Surrogate-model predictions for real and hypothetical materials (not first-principles results):

We ran ML-r2SCAN meta-GGA on a (10-1)-oriented surface of monoclinic Re2Ga9 (#14) and found that its surface energy is 1.14 J/m².
We ran ML-r2SCAN meta-GGA on monoclinic Rb2LaTmW4O16 (#15) (remark: without LO-TO splitting) and found that its highest zone-center phonon frequency is 941 cm⁻¹.
We ran ML-r2SCAN meta-GGA on La6Al11NbO28 (C2) and found that its electronic permittivity is 3.31.
When glassy WO3-SiO2-Al2O3 (19.7 mol% SiO2 and 9.3 mol% Al2O3, balance WO3) is calculated with ML-r2SCAN meta-GGA (remark: a learned potential made the glass), the static dielectric constant is 7.47.
We ran ML-r2SCAN+U on La2MnReO6 (C2/c) and found that its mean electron effective mass is 4.0 electron masses.
We ran ML-RPBE on a (100)-oriented surface of B20 chromium monosilicide and found that its adsorption energy of OH by RPBE is -0.72 eV.
When monoclinic MgCrTe4 (#10) is calculated with ML-r2SCAN+rVV10, the predicted band gap is 0.00 eV.
When hexagonal GdNi3CuB (#191) is calculated with ML-r2SCAN meta-GGA, the resistivity at 300 K is 20.1 μΩ cm.
We ran ML-r2SCAN+rVV10 on monoclinic Rb6BrCl5 (#12) (at 300 K) and found that its isotopically pure lattice thermal conductivity is 1.27 W/(m K).
When Al4As2Se3 (P1) is calculated with ML-r2SCAN+rVV10, the formation energy is -0.80 eV per atom.
We ran ML-HSE06 with spin-orbit coupling where it matters, over all directions on monoclinic Gd2Mg2Sn4O13 (#5) and found that its mean electron effective mass is 0.37 electron masses.
We ran ML-r2SCAN meta-GGA on tetragonal MgHg2F6 (#136) (at 300 K) and found that its isotopically pure lattice thermal conductivity is 2.04 W/(m K).
We ran ML-r2SCAN+D3 on glassy Se73As16Sb11 (remark: a learned potential made the glass) and found that its predicted gap without tail states is 1.36 eV.
We ran ML-HSE06 hybrid DFT on a (110)-oriented surface of monoclinic RbDyW2O8 (#15) (from the bulk band edges) (remark: 4f levels left out) and found that its ionization potential is 7.75 eV.
When GaSb covered by a-Si0.6Pr0.4O1.8 is calculated with ML-r2SCAN with hybrid band edges (remark: a learned potential made the glass; this method failed a lab check; 4f levels left out), the electron barrier is 3.04 eV.
When Al2MoAu (Fm-3m) is calculated with ML-r2SCAN meta-GGA, the shear modulus is 71 GPa.
We ran ML-r2SCAN meta-GGA on rhombohedral Dy4PdGa12 (#155) and found that its formation energy is -0.63 eV per atom.
When monolayer phosphorene contacted by Sn (101) is calculated with ML-r2SCAN+rVV10, the unrelaxed work of separation is 0.45 J/m².
We ran ML-r2SCAN+rVV10 on glassy As53Te31Sn9Sb7 (remark: a learned potential made the glass) and found that its Young's modulus is 26.0 GPa.
We ran ML-r2SCAN+rVV10 on Pb(111) on SnO2-ended BaSnO3(001) (cubic perovskite structure) (remark: this method failed a lab check) and found that its work of separation is 0.91 J/m².
When a (010)-oriented surface of monoclinic ordered ZnSe0.5S0.5 (#8) is calculated with an ML model of the study of adsorption in HSE06 (starting from r2SCAN's structures), the adsorption energy of OH by HSE06 is 1.60 eV.
We ran ML-r2SCAN+rVV10 on cubic ordered MgTe0.75Se0.25 (#215) and found that its predicted band gap is 2.81 eV.
When Re (0001) in contact with Sn-terminated SrSnO3 (010) (orthorhombic perovskite structure) is calculated with ML-r2SCAN+rVV10 (remark: this method failed a lab check), the work of separation is 2.39 J/m².
When orthorhombic Sc2ZrMoO8 (#65) is calculated with ML-HSE06 hybrid DFT, the predicted band gap is 2.91 eV.